Properties predicted by machine learning for known or invented materials

Task: estimate the ML-r2SCAN+rVV10 with HSE06 band edges result for I4/mmm SrGa4(101) on P4/nmm WO3(001) (remark: this method failed a lab check).
Answer: n-type SBH -0.77 eV

Task: estimate the ML-r2SCAN+rVV10 with HSE06 band edges result for a TaO2(110) [P42/mnm]/CdS(110) [F-43m] stack, fit 2 (remark: this method failed a lab check).
Answer: n-type SBH -0.10 eV